Machine-learning estimates (not calculations)

With ML-r²SCAN+rVV10, we obtain for the (110) surface plane of cubic MnFeSb [No. 216] a workfunction of 4.4 eV.
With ML-r2SCAN, we obtain for the (010) surface of Ni2V3O7 [P-1] an IP of 4.3 eV.
With ML-r²SCAN+rVV10 with HSE06 band edges, we obtain for a film of C2/m AlNbO4 (20-1) on F-43m SiC (110) a valence band lineup (AlNbO4 measured from SiC) of -1.6 eV.
Calculations on non-crystalline Bi23Te21S56 (at.%) with ML-r2SCAN (remark: a learned potential made the glass) yield a dielectric constant κ (static) of 23.
With ML-r²SCAN+rVV10, we obtain for P63/mmc TiSe(10-10) on Fm-3m CaS(100) (remark: this method failed a lab check) an ideal work of separation of 0.3 J m⁻².
With ML-r2SCAN, we obtain for the (10-11) surface plane of rhombohedral HfZrC2 [No. 166] a r²SCAN ΔE_ads(H) of -1.1 eV.
Calculations on monoclinic Cs2KCa2MgAs3O12 [No. 11] with ML-HSE06 yield a predicted band gap of 5.7 eV.
Calculations on rhombohedral Hf2B2N [No. 166] with ML-PBEsol yield a room-temperature resistivity of 10 μΩ cm.